Surrogate-model predictions

C (space group Fd-3m, #227), O<sub>C</sub>–Na<sub>i</sub> complex by estimated HSE06 → binding energy (positive if they attract) (Fermi level at the valence band's top) -0.44 eV
diamond cubic Si (space group Fd-3m), Ag on Si's site next to interstitial C by estimated HSE06 → binding energy (positive if they attract) (between neutral defects) 1.44 eV
fcc Al (space group Fm-3m, #225), V<sub>Al</sub>-mediated Sb<sub>Al</sub> diffusion by ML-r²SCAN → migration barrier 0.91 eV
cubic Y<sub>2</sub>O<sub>3</sub>, B<sub>Y</sub>–Ge<sub>Y</sub> complex by ML-HSE06 (remark: shallow levels aren't counted) → transition level below conduction band (+3/+2) 5.13 eV
zinc-blende InP, Nb<sub>In</sub>–S<sub>P</sub> complex by ML-predicted HSE06 → binding energy (positive if they attract) (between neutral defects) 0.35 eV
bixbyite In<sub>2</sub>O<sub>3</sub> (space group Ia-3, #206), V<sub>O</sub>-mediated N<sub>O</sub> diffusion, q = +3 by estimated HSE06 → migration barrier 1.56 eV
β-Si<sub>3</sub>N<sub>4</sub>, P<sub>Si</sub>–C<sub>i</sub> complex by surrogate HSE06 (remark: shallow levels aren't counted) → transition level above valence band (+3/+2) 0.07 eV
rock-salt MgO, Fe<sub>Mg</sub>–Sc<sub>Mg</sub> complex by ML-predicted HSE06 (remark: shallow levels aren't counted) → transition level above valence band (+1/0) 5.45 eV
rutile GeO2 (space group P42/mnm), Ca on Ge's site next to Ga on Ge's site by ML-estimated HSE06 → binding energy (positive if they attract) (Ca_Ge(0) + Ga_Ge(-1) → Ca_Ge–Ga_Ge(-1)) 0.36 eV
monoclinic ZrO<sub>2</sub> (space group P2<sub>1</sub>/c, #14), V<sub>O</sub>-mediated I<sub>O</sub> diffusion, q = +3 by surrogate r²SCAN → migration barrier 2.43 eV
C-type Sc<sub>2</sub>O<sub>3</sub>, Be<sub>Sc</sub>–H<sub>i</sub> complex by ML-predicted HSE06 (remark: shallow levels aren't counted) → transition level below conduction band (+1/0) 4.98 eV
wurtzite BeO (space group P6<sub>3</sub>mc, #186), V<sub>Be</sub>-mediated Ti<sub>Be</sub> diffusion, q = -2 by estimated r²SCAN → migration barrier 2.42 eV
rhombohedral YOF (space group R-3m, #166), interstitial Cr diffusion, q = +3 by ML-r²SCAN → migration barrier 2.09 eV
monoclinic HfO<sub>2</sub>, P<sub>Hf</sub>–Li<sub>i</sub> complex by ML-predicted HSE06 → binding energy (positive if they attract) (Fermi level at mid-gap) 0.53 eV
tetragonal SnO (space group P4/nmm, #129), interstitial Ta diffusion, q = +3 by ML-predicted r²SCAN → migration barrier 1.29 eV
4H-SiC, Ga<sub>C</sub>–O<sub>i</sub> complex by ML-estimated HSE06 → binding energy (positive if they attract) (Ga_C(+1) + O_i(0) → Ga_C–O_i(+1)) 1.52 eV